Estimates, from a fitted model

For each compound: ML-estimated band gap energy [electron volts]; ML-estimated ε_0; ML-estimated tensile modulus [gigapascals]; ML-estimated heat of formation [eV/atom]
MoP2S5Se: 1.88, 8.6, 33.6, -0.48
Nb2O20Pr6W3: 1.54, 23.4, 167, -3.2
Ag4Mo5O16.97Se0.03 [P-1]: 2.72, 14.9, 51, -1.6
CsNi0.1Fe1.9As2 [I4/mmm]: 0.39, 14.4, 64, -0.39
GeNa3RbSe5Zn: 2.46, 9.0, 29.4, -1.0
P2PrRb3Se8: 2.25, 9.8, 23.7, -1.1
Mg2Si0.79Sn0.2Sb0.0094P0.0006: 0.66, 21.7, 100, -0.24
Fe0.8Ni0.2C4Br2O4: 2.91, 4.21, 19.5, -0.70